These calculated values have been blurred a little, so none is exact

According to approximate HSE06, a Si_Hf-Sr_Hf pair in m-hafnium(IV) oxide (remark: the host may rearrange around Si_Hf–Sr_Hf(0); the host may rearrange around Sr_Hf(0)) has an E_bind (neutral pair from neutral constituents, positive means attraction) of 1.87 eV.
At the approximate HSE06 level, a S_C-S_C pair in 4H-carborundum (space group P6₃mc) shows an E_bind (neutral pair from neutral constituents, positive means attraction) of 0.32 eV.
At the approximate HSE06 level, a Mg_Hf-Si_Hf pair in ordered Hf₀.₅Zr₀.₅O₂ (space group Pc) (ordered alloy phase) (remark: some electrons of Mg_Hf–Si_Hf(-4) may be the host's own; Mg_Hf–Si_Hf(-4) may not be converged; some electrons of Si_Hf(-2) may be the host's own) shows an E_bind (Mg_Hf⁻² + Si_Hf⁻² -> (Mg_Hf–Si_Hf)⁻⁴, positive means attraction) of -0.33 eV.